Task: estimate the ML-r²SCAN with HSE06's shift result for a-SbTeSe (atomic ratio Sb:Te:Se = 31:49:20) (remark: a learned potential made the glass; this method failed a lab check).
Answer: predicted E_Tauc 0.71 eV

Q: What does ML-r²SCAN with HSE06's shift give for a-GeSiTeS (atomic ratio Ge:Si:Te:S = 18:18:31:33) (remark: a learned potential made the glass; this method failed a lab check)?
A: The predicted E_Tauc is 1.00 eV.